formula; functional; remark; result
Al0.875Ga0.125As0.75Sb0.25/In0.8125Al0.0625Ga0.125As0.5P0.5, (001) orientation, at the in-plane lattice constant of InP; ML-HSE06+SOC; this method failed a lab check; barrier height for holes going from Al0.875Ga0.125As0.75Sb0.25 to In0.8125Al0.0625Ga0.125As0.5P0.5 0.12 eV
Ga0.875In0.125Sb/Al0.625Ga0.375As0.5Sb0.5, (001) orientation, at the in-plane lattice constant of InAs0.625P0.375; ML-HSE06+SOC; this method failed a lab check; barrier height for holes going from In0.125Ga0.875Sb to Al0.625Ga0.375As0.5Sb0.5 0.64 eV
CdSe0.5625S0.4375/AlAs, (001) orientation, at the in-plane lattice constant of Hg0.6875Zn0.3125Se; ML-HSE06+SOC; this method failed a lab check; barrier height for holes going from CdS0.4375Se0.5625 to AlAs -0.80 eV
Al0.625Ga0.375As0.25Sb0.75/Al0.875Ga0.125As0.375Sb0.625, (001) orientation, at the in-plane lattice constant of In0.625Al0.375As; ML-HSE06+SOC; this method failed a lab check; barrier height for holes going from Al0.625Ga0.375As0.25Sb0.75 to Al0.875Ga0.125As0.375Sb0.625 0.24 eV